Approximate values: calculated results with some random noise added.

Q: What is the approximate r²SCAN upper bound on the migration barrier in the (0 1 0) plane for interstitial Mo (Mo_{i}) diffusion in polar orthorhombic HfO2 (q = +2) (remark: If the spin changes on the way, to 2 unpaired electrons, the barrier in r2SCAN could be as low as 2.79 eV; If the spin changes on the way, to 2 unpaired electrons, the barrier in HSE06 could be as low as 2.98 eV)? A: 3.06 eV.
Note on interstitial H (H_{i}) diffusion in ordered crystalline InGaZnO4 (q = +1): migration barrier ΔEm in all three dimensions (upper limit) with approximate r²SCAN is about 1.43 eV.
When the S–vacancy pair moving on the Si sublattice in 4H-SiC (q = +1, unpaired electrons: 1) is treated with approximate r²SCAN, the migration barrier ΔEm in all three dimensions (upper limit) is 6.23 eV.
Approximate r²SCAN puts the migration barrier ΔEm in all three dimensions (upper limit) for Zr migration by the interstitial mechanism in InGaAs2 (P-4m2, ordered zinc-blende, charge +2) at about 1.58 eV.
The approximate r²SCAN upper bound on the migration barrier in the (0 1 0) plane for interstitial Na (Na_{i}) diffusion in ordered ferroelectric Hf0.5Zr0.5O2 (q = +1) is about 2.65 eV.
The approximate r²SCAN data give the migration barrier ΔEm in all three dimensions (upper limit) for interstitial Na (Na_{i}) diffusion in orthorhombic YF3 (q = +1) as 1.73 eV.
Approximate r²SCAN | interstitial Be (Be_{i}) diffusion in β-Si3N4 (q = +2) | migration barrier ΔEm in all three dimensions (upper limit) | 0.98 eV
Approximate r²SCAN | interstitial Pd (Pd_{i}) diffusion in wurtzite GaN (q = 0) | migration barrier ΔEm in all three dimensions (upper limit) | about 1.61 eV
The table lists the approximate r²SCAN migration barrier ΔEm in all three dimensions (upper limit) for interstitial W (W_{i}) diffusion in β-Ga2O3 (q = +6) (remark: r2SCAN's barrier changed by +0.30 eV from the smaller supercell to the larger, so it may not be converged in the cell's size; The r2SCAN search in 90 sites also met a path whose top is at only about 1.7 eV) as 4.9 eV.
System: interstitial C (C_{i}) diffusion in zircon-type HfSiO4 (q = -2); functional: approximate r²SCAN; migration barrier ΔEm in all three dimensions (upper limit): about 1.56 eV.
If approximate r²SCAN is used for interstitial S (S_{i}) diffusion in ordered ferroelectric Hf0.5Zr0.5O2 (q = -2) (remark: In r2SCAN a form with the displaced host atom further from the guest, or the host further rearranged, lies up to 0.2 eV below the lowest compact form), the resulting migration barrier ΔEm in all three dimensions (upper limit) is about 2.97 eV.
When S migration by the interstitial mechanism in Y3Al5O12 (Ia-3d, garnet, charge -2) (remark: r2SCAN's barrier changed by +0.52 eV from the smaller supercell to the larger, so it may not be converged in the cell's size; In r2SCAN a form with the displaced host atom further from the guest, or the host further rearranged, lies up to 0.4 eV below the lowest compact form) is treated with approximate r²SCAN, the migration barrier ΔEm in all three dimensions (upper limit) is 2.94 eV.
If you need the migration barrier ΔEm in all three dimensions (upper limit) for interstitial La (La_{i}) diffusion in monoclinic ZrO2 (q = +3), approximate r²SCAN gives 2.80 eV.
Approximate r²SCAN | interstitial In (In_{i}) diffusion in θ-Al2O3 (q = +3) (remark: The r2SCAN search in the smaller supercell gave a path whose top lies 0.5 eV above this path's highest saddle in that same cell; In r2SCAN a form with the displaced host atom further from the guest, or the host further rearranged, lies up to 0.5 eV below the lowest compact form; The r2SCAN search in 100 sites also met a path whose top is at only about 0.8 eV) | upper bound on the migration barrier in the (2 0 -1) plane | about 1.87 eV
Checked the approximate r²SCAN upper bound on the migration barrier in the (0 1 0) plane for C migration by the interstitial mechanism in TiSi2 (Fddd, C54) and got 0.9 eV.
Estimated migration barrier ΔEm in all three dimensions (upper limit) for interstitial Li (Li_{i}) diffusion in rutile GeO2 (q = +1) (approximate r²SCAN): about 2.40 eV.
Using approximate r²SCAN, we find that the migration barrier ΔEm in all three dimensions (upper limit) for interstitial Mn (Mn_{i}) diffusion in rhombohedral YOF (q = +3, unpaired electrons: 4) (remark: r2SCAN's barrier changed by +0.32 eV from the smaller supercell to the larger, so it may not be converged in the cell's size; In r2SCAN a form with the displaced host atom further from the guest, or the host further rearranged, lies up to 0.4 eV below the lowest compact form; In r2SCAN the search met a form with two or more host atoms on other elements' sites, 2.9 eV under the path's top; The r2SCAN search in 96 sites also met a path whose top is at only about 2.0 eV; The lowest form's or the saddle's largest moves, in the smaller cell and then in HSE06, add up to over 0.8 Å, so HSE06's value is less sure) is 3.47 eV.
